| Crystal | Functional | Remark | Refractive index at 633 nm |
|---|---|---|---|
| amorphous 55In2O3-45CaO (mol%) | ML-r2SCAN with HSE06's shift | a learned potential made the glass; this method failed a lab check | 2.053 |
| amorphous GeO0.781N0.813 | ML-r2SCAN with HSE06's shift | a learned potential made the glass; this method failed a lab check | 2.041 |
| amorphous P46As38Si16 oxide | ML-r2SCAN with HSE06's shift | a learned potential made the glass; this method failed a lab check | 1.627 |
| amorphous 40.2B2O3-38.4La2O3-21.4PbO (mol%) | ML-r2SCAN with HSE06's shift | a learned potential made the glass; this method failed a lab check | 1.940 |
| amorphous Si50Al27C23 (mass density 2.568 g cm⁻³) | ML-r2SCAN with HSE06's shift | a learned potential made the glass; this method failed a lab check | 3.56 |
| amorphous Al95Ba5 oxynitride with 33% N | ML-r2SCAN with HSE06's shift | a learned potential made the glass; this method failed a lab check | 1.823 |
| amorphous 45TiO2-21.2La2O3-11.3B2O3-22.5ZrO2 (mol%) | ML-r2SCAN with HSE06's shift | a learned potential made the glass; this method failed a lab check | 2.101 |
| amorphous 86.2WO3-11.3SiO2-2.6In2O3 (mol%) | ML-r2SCAN with HSE06's shift | a learned potential made the glass; this method failed a lab check | 1.851 |
| amorphous 60.3HfO2-19ZrO2-14.8SiO2-5.8Ta2O5 (mol%) | ML-r2SCAN with HSE06's shift | a learned potential made the glass; this method failed a lab check | 2.035 |
| amorphous 90.3ZrO2-7.2MgO-2.6Al2O3 (mol%) | ML-r2SCAN with HSE06's shift | a learned potential made the glass; this method failed a lab check | 2.158 |
| amorphous 57.3WO3-27.4Al2O3-15.3SiO2 (mol%) | ML-r2SCAN with HSE06's shift | a learned potential made the glass; this method failed a lab check | 1.736 |
| amorphous Ti85Si15 oxynitride with 22% N | ML-r2SCAN with HSE06's shift | a learned potential made the glass; this method failed a lab check | 2.455 |